These calculated values have been blurred a little, so none is exact

monoclinic HfO2 in P21/c, F on O's site next to Lu on Hf's site / approximate hybrid DFT (HSE06) / binding energy (positive if they attract) (Fermi level at the host's own trapped hole's level): 0.32 eV
4H-SiC in P63mc, vanadium (V, which isn't a vacancy) on Si's site next to a vacancy of Si / approximate hybrid DFT (HSE06) (remark: vanadium_Si–v_Si can rearrange into a lower defect; v_Si can rearrange into a lower defect) / binding energy (positive if they attract) (vanadium_Si(0) + v_Si(-1) → vanadium_Si–v_Si(-1)): 0.39 eV
diamond cubic Si in Fd-3m, No. 227, Ni_i–S_Si complex / approximate hybrid DFT (HSE06) / binding energy (positive if they attract) (between neutral defects): -0.06 eV